ML estimates for known or invented materials (not calculations):

Calculations on monoclinic Ge1 O5 Sr1 Ti1 (P21/c) with ML-r²SCAN + spin-orbit coupling yield a r2SCAN gap with SOC of 3.38 eV.
With ML-hybrid DFT (HSE06), we obtain for monoclinic Hf1 O6 Pb2 Zr1 (Cc) an estimated E_g^dir of 3.87 eV.
Calculations on tetragonal Fr2 Nb1 Rb1 S4 (I-42m) with ML-r²SCAN+rVV10 shifted to the HSE06 gap yield an ordinary index n_o at 589 nm (E ⊥ c) of 2.16.
Calculations on Sn4Cl7F (P-421m) with ML-r²SCAN+rVV10 yield a m_e* (DOS) of 1.37 mₑ.